Surrogate-model predictions

formula & system & functional & result \\
\hline
alpha-BeO & C$_{O}$-F$_{O}$ complex & estimated HSE06 hybrid DFT & binding energy (positive means attraction) for neutral defects 5.21 eV \\
hafnon (HfSiO$_{4}$) & C$_{Hf}$-N$_{O}$ complex & surrogate HSE06 hybrid DFT & binding energy (positive means attraction) for C$_{Hf}^{-2}$ + N$_{O}^{-1}$ → (C$_{Hf}$-N$_{O}$)$^{-3}$ 0.66 eV \\